Ce2P2O5Se2 (I4/mmm) / ML-r2SCAN meta-GGA / conduction-band effective mass 5.6 m_0
Bi2FeAsO6 (#14) / ML-r2SCAN+U / conduction-band effective mass 5.3 m_0
Sr2Al4O3F10 (#121) / ML-r2SCAN meta-GGA / conduction-band effective mass 0.54 m_0
SrCa7Zn6H28 (P-62m) / ML-r2SCAN meta-GGA / conduction-band effective mass 1.10 m_0
Fr2AgRh3F12 (#166) / ML-r2SCAN meta-GGA / conduction-band effective mass 4.4 m_0
LiCs3S2 (#12) / ML-r2SCAN+rVV10 / conduction-band effective mass 0.41 m_0
Li2BeF4 (Fd-3m) / ML-r2SCAN+rVV10 / conduction-band effective mass 0.69 m_0
Li2Se2 (dilithium diselenide) (#194) / ML-r2SCAN meta-GGA / conduction-band effective mass 0.30 m_0
BaCoMo2O8 (#2) / ML-r2SCAN+U / conduction-band effective mass 6.9 m_0
MoO(P2O7) (Pnma) / ML-r2SCAN+rVV10 / conduction-band effective mass 2.23 m_0
TlGeSe3 (#1) / ML-r2SCAN meta-GGA / conduction-band effective mass 0.66 m_0
CoScTeO6 (#163) / ML-r2SCAN meta-GGA / conduction-band effective mass 5.3 m_0